Learned estimates of DFT results for possibly hypothetical materials.

an ML model of a dielectric-dependent hybrid+SOC run on KTaxSb1−xO3 (x = 0.5)–YxBi1−xScO3 (x = 0.5) heterointerface on SrTiO3(001) (remark: this method failed a lab check) finished: valence band offset ΔE_v (positive if lower in the second layer) = -1.58 eV
an ML model of a dielectric-dependent hybrid+SOC run on Ca0.5Pb0.5Zr0.25Hf0.75O3–CaSnO3 heterointerface on BaSn0.5Ti0.5O3(001) (remark: this method failed a lab check) finished: valence band offset ΔE_v (positive if lower in the second layer) = 1.71 eV
an ML model of a dielectric-dependent hybrid+SOC run on SrxCa1−xTiO3 (x = 0.5)–NaNbO3 heterointerface on Sr0.5Ca0.5TiO3(001) (remark: this method failed a lab check) finished: valence band offset ΔE_v (positive if lower in the second layer) = 0.34 eV
an ML model of a dielectric-dependent hybrid+SOC run on SrxPb1−xTiO3 (x = 0.5)–PbZrxHf1−xO3 (x = 0.5) heterointerface on Ba0.5Pb0.5TiO3(001) (remark: this method failed a lab check) finished: valence band offset ΔE_v (positive if lower in the second layer) = 0.20 eV
an ML model of a dielectric-dependent hybrid+SOC run on KSbO3–KTaO3 heterointerface on SrTiO3(001) (remark: this method failed a lab check) finished: valence band offset ΔE_v (positive if lower in the second layer) = -0.14 eV
an ML model of a dielectric-dependent hybrid+SOC run on BiAlxSc1−xO3 (x = 0.75)–LaxY1−xLuO3 (x = 0.5) heterointerface on SrTiO3(001) (remark: this method failed a lab check) finished: valence band offset ΔE_v (positive if lower in the second layer) = 0.10 eV
an ML model of a dielectric-dependent hybrid+SOC run on PbZrxHf1−xO3 (x = 0.5)–YInO3 heterointerface on SrSn0.75Ti0.25O3(001) (remark: this method failed a lab check) finished: valence band offset ΔE_v (positive if lower in the second layer) = 0.64 eV
an ML model of a dielectric-dependent hybrid+SOC run on KTa0.5Nb0.5O3/SrSnO3 on KTaO3(001) (remark: this method failed a lab check) finished: valence band offset ΔE_v (positive if lower in the second layer) = 0.58 eV
an ML model of a dielectric-dependent hybrid+SOC run on β-(AlxGa1−x)2O3 (x = 0.25)–β-(AlxGa1−x)2O3 (x = 0.625) heterointerface on β-La2O3(010) (remark: this method failed a lab check) finished: valence band offset ΔE_v (positive if lower in the second layer) = 0.23 eV
an ML model of a dielectric-dependent hybrid+SOC run on YAlxIn1−xO3 (x = 0.25)–PbTiO3 heterointerface on BaHf0.75Ti0.25O3(001) (remark: this method failed a lab check) finished: valence band offset ΔE_v (positive if lower in the second layer) = -1.03 eV
an ML model of a dielectric-dependent hybrid+SOC run on PbHfO3–YxBi1−xScO3 (x = 0.5) heterointerface on Ba0.5Pb0.5TiO3(001) (remark: this method failed a lab check) finished: valence band offset ΔE_v (positive if lower in the second layer) = -0.18 eV
an ML model of a dielectric-dependent hybrid+SOC run on YLuO3–LaAlxIn1−xO3 (x = 0.25) heterointerface on LaScO3(001) (remark: this method failed a lab check) finished: valence band offset ΔE_v (positive if lower in the second layer) = 0.20 eV